Estimated by a model fitted to DFT

When As in place of one Ge atom next to Ta on the Ge site in argutite (GeO2) is calculated with estimated HSE06, the complex binding energy with E_F at mid-gap is -0.24 eV.